Learned estimates of DFT results for materials that may not exist (not calculations):

ML-r2SCAN gives Ca9YSn3Pt4 (P-6m2) (remark: without LO-TO splitting) a highest zone-center phonon frequency of 219 cm⁻¹. ML-PBE0 gives rhombohedral GaBSbAsO₇ (R-3c, no. 167) (remark: without LO-TO splitting) a highest zone-center phonon frequency of 1126 cm⁻¹. ML-r²SCAN+rVV10 gives triclinic Sr₄TiAg₂GeTe₄S (P1, no. 1) (remark: without LO-TO splitting) a highest zone-center phonon frequency of 310 cm⁻¹. ML-r2SCAN predicts that Dy4GaSbS9 (Aea2) (remark: without LO-TO splitting) has a highest zone-center phonon frequency of 394 cm⁻¹. ML-r²SCAN+rVV10 predicts that monoclinic Rb₃Pb₂NpS₆ (C2/m, no. 12) (remark: without LO-TO splitting) has a highest zone-center phonon frequency of 285 cm⁻¹. ML-HSE06 gives tetragonal AgMgPO₄ (I-4, no. 82) (remark: without LO-TO splitting) a highest zone-center phonon frequency of 1060 cm⁻¹. ML-r²SCAN+U gives Ca3BaCoO6 (C2/c) (remark: without LO-TO splitting) a highest zone-center phonon frequency of 588 cm⁻¹. ML-r²SCAN+rVV10 predicts that cubic KNdS₂ (I-43d, no. 220) (remark: without LO-TO splitting) has a highest zone-center phonon frequency of 255 cm⁻¹.